These calculated values have been blurred a little, so none is exact

beta-Ga2O3 [C2/m], C on O's site next to Fe on Ga's site; approximate hybrid DFT (HSE06); association energy (E_F at midgap, energy released on pairing) 0.37 eV